Calculated results with some random noise added

The strontium–tantalum complex (Sr$_{Hf}$–Ta$_{Hf}$) in ferroelectric orthorhombic hafnia was studied in approximate HSE (remark: some electrons of Sr_Hf–Ta_Hf(-4) may be the host's own), where its association energy for (Sr$_{Hf}$-Ta$_{Hf}$)′′′′ formed from Sr$_{Hf}$′′ + Ta$_{Hf}$′′ (isolated defects minus complex) equals 0.29 eV.
The aluminum–tungsten complex (Al$_{Zr}$–W$_{Hf}$) in HZO (HfZrO$_4$) (Pc, no. 7) (chemically ordered alloy) was studied in approximate HSE, where its association energy for (Al$_{Zr}$-W$_{Hf}$)$^{×}$ formed from Al$_{Zr}$′ + W$_{Hf}^{•}$ (isolated defects minus complex) equals 0.15 eV.